Crystal; Symmetry; System; Theory; Remark; Result
HfTiNb; C2/m, monoclinic; -; ML-r²SCAN; -; ωp 3.49 eV
Hf4CoBi2; I4/mcm; -; ML-r²SCAN; -; bulk modulus K 88 GPa
KRb₂CoBi₂O₁₂; P2/c, monoclinic; -; ML-r²SCAN; -; bulk modulus K 43.8 GPa
WRuCN; P6₃mc, hexagonal; (101̄0) surface plane; ML-r²SCAN; -; specific surface energy 2.89 J m⁻²
In₀.₂₅Al₀.₆₂₅Ga₀.₁₂₅As/Ga₀.₆₂₅In₀.₃₇₅As heterojunction, pseudomorphic on InP(001); -; -; ML-HSE06 + SOC; this method failed a lab check; Ev(In₀.₂₅Al₀.₆₂₅Ga₀.₁₂₅As) - Ev(In₀.₃₇₅Ga₀.₆₂₅As) -0.30 eV
Sr3RhHf3; Ia-3; -; ML-r²SCAN; -; ωp 1.96 eV
Al₂₉.₈Zn₇.₂Sr₅.₅O₅₇.₄ glass; -; -; ML-r²SCAN; a learned potential made the glass; static relative permittivity 9.5
Mg₈Ra₂₃LuO₃₂; P4/mmm, tetragonal; -; ML-r²SCAN; -; bulk modulus K 77 GPa